# Surrogate-model predictions for materials that may not exist

a-BNH (atomic ratio B:N:H = 64:5:31, mass density 2.274 g cm⁻³) by ML-r2SCAN+rVV10 (remark: a learned potential made the glass) -> Young's modulus 312 GPa